Properties predicted by machine learning for possibly hypothetical materials (not simulated directly):

crystal & symmetry & case & functional & remark & result \\
\hline
PbHfO$_{4}$ & P2/c & (111) surface plane & ML-DFT (r2SCAN) & - & valence band maximum below the vacuum level 7.0 eV \\
RuAl(110) on BiOCl(001) (matlockite structure) & - & - & ML-r2SCAN+rVV10 & this method failed a lab check & separation work 0.5 J m-2 \\
Ce$_{10}$Al$_{3}$Ga$_{3}$C$_{8}$ & P4/mbm & - & ML-r2SCAN+rVV10 & - & K$_{0}$ 86 GPa \\
Sc$_{4}$GaGe$_{2}$ & Cmcm & (112) surface plane & ML-DFT (r2SCAN) & - & WF 3.8 eV \\
Ba$_{4}$Al$_{2}$Te$_{2}$S$_{5}$ & P4/mbm & (221) surface plane, from the bulk band edges & ML-hybrid DFT (HSE06) & - & valence band maximum below the vacuum level 5.1 eV \\
Si$_{1-x}$Ge$_{x}$ (x = 0.3125)/Si$_{1-x}$Sn$_{x}$ (x = 0.03125) heterojunction on a (001) Si$_{0.75}$Ge$_{0.25}$ substrate & - & - & ML-HSE06 + spin-orbit coupling & this method failed a lab check & valence-band edge of Si$_{0.6875}$Ge$_{0.3125}$ above that of Si$_{0.96875}$Sn$_{0.03125}$ 0.2 eV \\
Ca$_{2}$BiO$_{2}$(AsO$_{4}$) & Cmc2$_{1}$ & copper at the calcium position, in the growth that favours it most & ML-r2SCAN with HSE06 band edges & further charges may be stable & midgap formation energy 0.7 eV \\
1L WSSe (S side down)/Ti$_{2}$CCl$_{2}$ interface & - & - & ML-r2SCAN+rVV10 with HSE06 band edges & this method failed a lab check & n-SBH 0.7 eV \\
YSi3Bi3Te6O6 & I-4 & - & ML-DFT (r2SCAN) & - & formation enthalpy -1.5 eV/atom \\
β-(Al$_{x}$Ga$_{1-x}$)$_{2}$O$_{3}$ (x = 0.25)/β-Al$_{x}$In$_{1-x}$GaO$_{3}$ (x = 0.75) heterojunction on a (001) β-Al$_{0.75}$Ga$_{1.25}$O$_{3}$ substrate & - & - & an ML model of a dielectric-dependent hybrid + spin-orbit coupling & this method failed a lab check & conduction-band edge of β-Al$_{0.75}$In$_{0.25}$GaO$_{3}$ above that of β-Al$_{0.5}$Ga$_{1.5}$O$_{3}$ 0.0 eV \\
HfZr$_{2}$Zn$_{6}$ & Amm2 & interstitial zinc ($\mathrm{Zn_{i}}$) diffusion, path: the easiest & ML-r2SCAN on a learned potential's paths & - & activation energy for migration 0.2 eV \\
CaZrO$_{3}$/CaTiO$_{3}$ heterojunction on a (001) CaTiO$_{3}$ substrate & - & - & an ML model of a dielectric-dependent hybrid + spin-orbit coupling & this method failed a lab check & valence-band edge of CaZrO$_{3}$ above that of CaTiO$_{3}$ -0.4 eV \\